Calculated results with some random noise added

compound  system  theory  +1/0 thermodynamic level (from VBM) [eV]
Hf0.5Zr0.5O2 in hafnia's polar orthorhombic form, with Hf and Zr in alternate (001) planes  Si on Hf's site next to W on Hf's site  approximate HSE06  3.71